Estimates for ideal, clean interfaces

Calculations on the Cs₂S₃ (010)/rhombohedral LaAlO₃ (10-14) interface with surrogate r²SCAN+rVV10 yield an ideal work of separation of 0.4 J m⁻².

Calculations on the ZrGe₂ (010)/PtIn₂ (110) interface with surrogate r²SCAN+rVV10 yield an ideal work of separation of 2.13 J m⁻².

Calculations on the Nb₃Te₄ (10-10)/ZrSi (010) interface with surrogate r²SCAN+rVV10 yield an ideal work of separation of 1.43 J m⁻².

Calculations on Fm-3m Ag(110) on Pnma Sr3GeO(100) with surrogate r²SCAN+rVV10 (remark: this method failed a lab check: work of separation) yield an ideal work of separation of 1.46 J m⁻².

With surrogate r²SCAN+rVV10, we obtain for the ThCl₄ (101)/Ge (111) interface an ideal work of separation of 0.4 J m⁻².

With surrogate r²SCAN+rVV10, we obtain for the Hf₂Ge (101)/AuBr (001) interface (remark: this method failed a lab check: work of separation) an ideal work of separation of 1.31 J m⁻².

Calculations on the Ca₂GeO₄ (100)/Te₂O₅ (001) interface with surrogate r²SCAN+rVV10 yield an ideal work of separation of 1.22 J m⁻².

With surrogate r²SCAN+rVV10, we obtain for the HoS (100)/Rb₂S₃ (110) interface (remark: this method failed a lab check: work of separation) an ideal work of separation of 0.63 J m⁻².

Calculations on the Tb (0001)/Ir₃Si₄ (100) interface with surrogate r²SCAN+rVV10 yield an ideal work of separation of 4.06 J m⁻².

Calculations on the CuAu (110)/GdTaO₄ (010) interface with surrogate r²SCAN+rVV10 (remark: this method failed a lab check: work of separation) yield an ideal work of separation of 0.82 J m⁻².

With surrogate r²SCAN+rVV10, we obtain for the tetragonal MoO₂ (001)/CaAg (010) interface an ideal work of separation of 1.97 J m⁻².

With surrogate r²SCAN+rVV10, we obtain for the HoTl (110)/ZnGeP₂ (100) interface (remark: this method failed a lab check: work of separation) an ideal work of separation of 2.08 J m⁻².

Calculations on P63/mmc GaS(0001) on Fm-3m SrF2(111) with surrogate r²SCAN+rVV10 yield an ideal work of separation of 0.23 J m⁻².

Calculations on P63/mmc Ru(10-10) on P-3m1 Hf2N2S(01-11) with surrogate r²SCAN+rVV10 (remark: this method failed a lab check: work of separation) yield an ideal work of separation of 2.4 J m⁻².

With surrogate r²SCAN+rVV10, we obtain for Cmcm Fe3Al2Si4(021) on Ibam V6Si5(110) an ideal work of separation of 3.56 J m⁻².

Calculations on the PdCoO₂ (01-12)/PrMg₂ (110) interface with surrogate r²SCAN+rVV10 yield an ideal work of separation of 3.24 J m⁻².